Estimates for ideal, clean interfaces

BaPdS2(010) covered by TbAs(100) by surrogate r2SCAN+rVV10 (remark: this method failed a lab check: work of separation) => work of interfacial separation 0.71 J/m^2
P-6m2 TaN(10-10) on Fm-3m CaS(100) by surrogate r2SCAN+rVV10 (remark: this method failed a lab check: work of separation) => work of interfacial separation 0.51 J/m^2
Pd3Sn(100) covered by YSe(100) by surrogate r2SCAN+rVV10 => work of interfacial separation 2.72 J/m^2
MgAg(110) covered by Cu15Si4(110) by surrogate r2SCAN+rVV10 => work of interfacial separation 2.61 J/m^2
YSi(001) covered by NiAl(110) by surrogate r2SCAN+rVV10 => work of interfacial separation 2.21 J/m^2
SrMg2Sb2(0001) covered by NaCl(100) by surrogate r2SCAN+rVV10 => work of interfacial separation 0.48 J/m^2
Fm-3m Rh(110) on R-3m RbDyO2(0001) by surrogate r2SCAN+rVV10 (remark: this method failed a lab check: work of separation) => work of interfacial separation 0.56 J/m^2
Pm-3m BaMoO3(111) on Pm-3m TiRe(111) by surrogate r2SCAN+rVV10 => work of interfacial separation 3.39 J/m^2
Y2C3(100) covered by WSi2(001) by surrogate r2SCAN+rVV10 => work of interfacial separation 2.35 J/m^2
CrB-type VB(101) covered by Na(110) by surrogate r2SCAN+rVV10 (remark: this method has passed no lab check, and failed one on pairs that react) => work of separation (WoS) 1.37 J/m^2
tetragonal MoO2(100) covered by BaPd(010) by surrogate r2SCAN+rVV10 => work of interfacial separation 1.51 J/m^2
PrB6(111) covered by NdB6(111) by surrogate r2SCAN+rVV10 => work of interfacial separation 2.88 J/m^2
R-3m BaSiF6(11-20) on R-3m Sr2NI(0001) by surrogate r2SCAN+rVV10 => work of interfacial separation 0.2 J/m^2
Fm-3m CoO(100) on C2/m BaBiO3(010) by surrogate r2SCAN+rVV10 => work of interfacial separation 1.2 J/m^2
GaP(100) covered by ZrB12(100) by surrogate r2SCAN+rVV10 (remark: this method failed a lab check: work of separation) => work of interfacial separation 2.7 J/m^2
Rb2Se(110) covered by Ti(0001) by surrogate r2SCAN+rVV10 (remark: this method failed a lab check: work of separation) => work of interfacial separation 1.04 J/m^2
SrNbO3(010) covered by Ta2B(001) by surrogate r2SCAN+rVV10 => work of interfacial separation 4.01 J/m^2
Au(110) covered by SrPd2(110) by surrogate r2SCAN+rVV10 => work of interfacial separation 2.5 J/m^2
Fm-3m TiN(100) on Fd-3m LaMg2(111) by surrogate r2SCAN+rVV10 => work of interfacial separation 1.38 J/m^2
C2/m Nb6C5(021) on C2/m TaAs2(20-1) by surrogate r2SCAN+rVV10 => work of interfacial separation 2.56 J/m^2
Cs2GeF6(110) covered by ZnTe(110) by surrogate r2SCAN+rVV10 => work of interfacial separation 0.24 J/m^2
C2/m Nb6C5(11-1) on R-3m PdCoO2(0001) by surrogate r2SCAN+rVV10 => work of interfacial separation 4.46 J/m^2
PrOCl(001) covered by CuBr(110) by surrogate r2SCAN+rVV10 => work of interfacial separation 0.21 J/m^2
P4/mbm Ta3B2(100) on P42/mnm SnO2(100) by surrogate r2SCAN+rVV10 (remark: this method failed a lab check: work of separation) => work of interfacial separation 3.88 J/m^2
Ag2BaSnS4(001) covered by cubic CuI(110) by surrogate r2SCAN+rVV10 => work of interfacial separation 0.31 J/m^2
Ti2AlN(0001) covered by Sn(100) by surrogate r2SCAN+rVV10 => work of interfacial separation 3.39 J/m^2
Pa(110) covered by Ta2C(0001) by surrogate r2SCAN+rVV10 => work of interfacial separation 4.62 J/m^2
LaYO3(001) covered by Fe3Al(100) by surrogate r2SCAN+rVV10 (remark: this method failed a lab check: work of separation) => work of interfacial separation 1.64 J/m^2
CaSe(100) covered by Pb(110) by surrogate r2SCAN+rVV10 (remark: this method failed a lab check: work of separation) => work of interfacial separation 0.4 J/m^2
C-terminated antiperovskite-type Ti3AlC(001) covered by Pd(001) by surrogate r2SCAN+rVV10 (remark: this method has passed no lab check, and failed one on pairs that react) => work of separation (WoS) 4.08 J/m^2
MgO(100) covered by Mo3B2(201) by surrogate r2SCAN+rVV10 (remark: this method failed a lab check: work of separation) => work of interfacial separation 0.88 J/m^2
ZnGeP2(110) covered by CuGaSe2(110) by surrogate r2SCAN+rVV10 => work of interfacial separation 1.55 J/m^2